- Hf2TiO3 (space group P-62m): ML-r2SCAN, quasi-harmonic to first order r2SCAN-calculated average linear thermal expansivity at T = 300 K 6.8 ×10⁻⁶ K⁻¹